HfTiSi<sub>3</sub>Se [#63] | ML-r2SCAN | predicted bandgap energy 0.00 eV
Sr<sub>2</sub>Sc<sub>2</sub>Sb<sub>2</sub>S [#139] | ML-r2SCAN+rVV10 | predicted bandgap energy 0.00 eV